| Formula | Space group | Theory | Magnetic moment per atom [μ_B/atom] |
|---|---|---|---|
| Yb(H₂AsO₂)₃ | C2/m | ML-r2SCAN+rVV10 | 0.02 |
| Li₃₂ScHf₁₅N₃₁ | Cm | ML-r²SCAN | 0.00 |
| Ba₂Mn₆Fe₆Cu₉O₃₅ | P2₁ | ML-r2SCAN+U | 0.24 |
| HfZr₇Ta₈Zn₂₈Ga₄ | P6₃mc | ML-r²SCAN | 0.00 |
| La3Co5O12 | Ia-3d | ML-HSE06+D3 | 0.00 |
| Co3Ga2Ir6 | P4/mmm | ML-r²SCAN | 0.26 |
| Li₃Co₃(AsO₄)₄ | P1 | ML-r2SCAN+U | 0.00 |
| Mn3TaSi2 | Cmmm | ML-r²SCAN | 0.04 |